A fitted model's guesses (not first-principles results):

* SrGa<sub>2</sub>O(BO<sub>3</sub>)<sub>2</sub> (R-3c, rhombohedral): ML-r2SCAN+rVV10 formation energy -2.55 eV atom⁻¹
* crystalline TcWC<sub>2</sub> on a HfSiO<sub>4</sub> substrate, interfacial oxygen 7 nm⁻²: ML-r²SCAN (remark: a learned potential made the glass; this method failed a lab check) metal gate effective work function 4.83 eV
* Ca<sub>6</sub>GaN<sub>5</sub> (P6<sub>3</sub>/mcm, hexagonal), hydrogen at an interstitial site (H<sub>i</sub>): ML-DD-RSH-CAM (remark: further charges may be stable) (+1/0) thermodynamic transition level above the valence band edge 2.09 eV
* Mo<sub>5</sub>Si<sub>3</sub> deposited on InGaP<sub>2</sub>(001): ML-r2SCAN with HSE06 band edges (remark: this method failed a lab check) Φ<sub>Bn</sub> 0.82 eV
* melt-quenched amorphous ZnO–La<sub>2</sub>O<sub>3</sub>–Ga<sub>2</sub>O<sub>3</sub> (80.2 mol% ZnO, 12.6 mol% La<sub>2</sub>O<sub>3</sub>, 7.2 mol% Ga<sub>2</sub>O<sub>3</sub>): ML-r2SCAN+rVV10 (remark: a learned potential made the glass) formation energy -2.12 eV atom⁻¹
* Na3GaS3 (P21/c), (001) surface: ML-r²SCAN surface energy per unit area 0.30 J/m2
* CoSi<sub>2</sub>(111) [Fm-3m]/Ce<sub>2</sub>N<sub>2</sub>Se(01-11) [P-3m1] interface: ML-r2SCAN+rVV10 with HSE06 band edges (remark: this method failed a lab check) Φ<sub>Bn</sub> 0.47 eV
* NiBCrO<sub>4</sub> (P4<sub>1</sub>22, tetragonal): ML-r2SCAN+U (remark: without LO-TO splitting) ω<sub>max</sub>(Γ) 1024 1/cm
* Sb3Ge2Te6 (R-3m): ML-r2SCAN+rVV10 shear modulus 19.4 GPa
* La<sub>4</sub>Al<sub>30</sub>Pd<sub>5</sub>Au<sub>6</sub> (Cmm2, orthorhombic): ML-r2SCAN+rVV10 compression modulus 110 GPa
* Cd(0001) on a C49-type TiSi<sub>2</sub>(010) substrate: ML-r2SCAN+rVV10 (remark: this method failed a lab check) reversible work per unit area to separate the interface into two free surfaces 1.38 J/m2
* KCoO<sub>2</sub> (I-42d, tetragonal): ML-HSE06 predicted energy band gap 2.71 eV
* MgAl<sub>2</sub>SiAs<sub>4</sub> (I-42m, tetragonal): ML-r2SCAN+rVV10 compression modulus 73 GPa
* AgRh<sub>2</sub> (Fd-3m, cubic): ML-r²SCAN plasma energy 6.04 eV
* WPo<sub>3</sub> (Fd-3m, cubic): ML-r2SCAN+rVV10 compression modulus 57 GPa
* KIn<sub>2</sub>Sb<sub>2</sub> (C2/m, monoclinic): ML-r2SCAN+rVV10 formation energy -0.34 eV atom⁻¹
* Mg<sub>3</sub>BeTe<sub>2</sub>Se<sub>2</sub> (I-42m, tetragonal), (001) surface plane: ML-r²SCAN surface energy per unit area 0.67 J/m2
* BPON<sub>2</sub> (Cc, monoclinic), (101) surface plane: ML-r²SCAN IP 7.19 eV
* Ti<sub>3</sub>NbN<sub>4</sub> (P6<sub>3</sub>/mmc, hexagonal), nitrogen vacancy diffusion, path: the easiest: ML-r2SCAN on a learned potential's paths activation barrier for hopping 3.17 eV
* CaPo (Fm-3m), (100) surface, from the bulk band edges: ML-r2SCAN+rVV10 IP 4.60 eV
* GdSi deposited on AlN(0001): ML-r2SCAN with HSE06 band edges (remark: this method failed a lab check; 4f levels left out) Φ<sub>Bn</sub> 1.94 eV
* In0.125Al0.0625Ga0.8125As/Ge on InP(001): ML-HSE06 + spin-orbit coupling (remark: this method failed a lab check) conduction band offset of Ge with respect to In<sub>0.125</sub>Al<sub>0.0625</sub>Ga<sub>0.8125</sub>As -0.04 eV
* Sc<sub>2</sub>Te<sub>3</sub> (Fddd, orthorhombic), scandium hopping between interstitial positions, ion charge: 3, path: the easiest: ML-r2SCAN on a learned potential's paths activation barrier for hopping 1.87 eV
* Ir<sub>4</sub>Pd<sub>4</sub>Zn<sub>6</sub>Si (P4mm, tetragonal), (100) surface plane: ML-RPBE E<sub>ads</sub>(H) from RPBE -0.41 eV
* Ti<sub>2</sub>FeAgRh<sub>5</sub> (Pmm2, orthorhombic): ML-r²SCAN compression modulus 207 GPa
* Ir<sub>2</sub>NiSc (P2<sub>1</sub>/m, monoclinic): ML-r²SCAN shear modulus 91 GPa
* La<sub>2</sub>BiO<sub>2</sub> (P-3m1, trigonal): ML-r2SCAN+rVV10 predicted energy band gap 0.00 eV
* Rb<sub>3</sub>Ca(NbO<sub>4</sub>)<sub>2</sub> (C2/m, monoclinic): ML-HSE06 predicted energy band gap 2.29 eV
* HfTi7O16 (Immm), O vacancy, in the growth that favours it most: ML-r2SCAN with HSE06 band edges (remark: further charges may be stable) E<sub>form</sub> (E<sub>F</sub> at midgap) -1.60 eV
* Sr<sub>3</sub>(AsO<sub>4</sub>)<sub>2</sub> (R-3m, rhombohedral), substitutional lithium on the strontium site (LiSr): ML-DD-RSH-CAM (remark: further charges may be stable) (0/−1) thermodynamic transition level above the valence band edge 2.24 eV
* interface of β-Al<sub>0.5</sub>In<sub>0.25</sub>Ga<sub>1.25</sub>O<sub>3</sub> with β-Ga<sub>1.5</sub>Al<sub>0.5</sub>O<sub>3</sub> grown on β-AlGaO<sub>3</sub>(010): an ML model of a dielectric-dependent hybrid + spin-orbit coupling (remark: this method failed a lab check) conduction band offset of β-Al<sub>0.5</sub>Ga<sub>1.5</sub>O<sub>3</sub> with respect to β-Al<sub>0.5</sub>In<sub>0.25</sub>Ga<sub>1.25</sub>O<sub>3</sub> 0.33 eV
* NaGaTeS5 (C2/c): ML-HSE06, on the structure from r2SCANh HSE06 electronic dielectric constant 7.11